Surrogate-model predictions

{"compound": "monoclinic hafnium oxide", "space_group": "P21/c", "system": "tellurium–iron defect pair (Te(O)–Fe(i))", "method": "ML-estimated HSE06", "remark": "shallow levels aren't counted", "charge-state transition level (3+/4+) under the CBM [eV]": 4.34}